Learned estimates of DFT results (not simulated directly).

Compound	Theory	Remark	Elastic modulus [GPa]
amorphous C86H14 (density 2.854 g/cm³)	ML-r2SCAN+rVV10	a learned potential made the glass	595